# Approximate values from a learned model (not simulated directly)

Task: estimate the ML-r²SCAN result for triclinic Cu2 Hf1 Mn3 O4 S1 Te1 (space group No. 2).
Answer: electron effective mass m* 0.89 mₑ

Q: What does ML-r2SCAN+U give for triclinic Cr2 Hf1 Mg4 O25 V7 (space group No. 2)?
A: The electron effective mass m* is 10.6 mₑ.

Task: estimate the ML-HSE06 with spin-orbit coupling where it matters, over all directions result for RbCuTeS3 (space group P213).
Answer: electron effective mass m* 1.96 mₑ

Task: estimate the ML-r²SCAN result for trigonal Br3 Cl1 H2 Mg12 N6 (space group No. 164).
Answer: electron effective mass m* 0.37 mₑ